Predictions of a model fitted to DFT for materials that may not exist (not simulated directly).

Compound	Space group	Functional	Remark	Result
BaCdSe$_{2}$	I$\bar{4}$2d, tetragonal	ML-r2SCAN+rVV10	-	bulk modulus B$_{0}$ 38.9 GPa
amorphous Ta59Si23Mo18 oxide	-	ML-r2SCAN+rVV10	a learned potential made the glass	energy of formation -2.88 eV atom⁻¹